Compound & Space group & Theory & Debye temperature T_D [K] \\
\hline
Cr2MoO8 & Cm & ML-r2SCAN+U & 433 \\
ScAl2B3 & R3 & ML-r2SCAN meta-GGA & 876 \\
HfAl2Zn3Ga7Pt & Cmcm & ML-r2SCAN meta-GGA & 293 \\
Ba3SrPt2O9 & P-3m1 & ML-r2SCAN meta-GGA & 361 \\
Sn4Se2Zr & R-3m & ML-r2SCAN+rVV10 & 200 \\
Ni2MoRuPtAu5 & P6_3/mmc & ML-r2SCAN meta-GGA & 229 \\
Ra2NbN3 & Cmc2_1 & ML-r2SCAN meta-GGA & 219 \\
Ti4NbGa5 & P4/mmm & ML-r2SCAN meta-GGA & 451 \\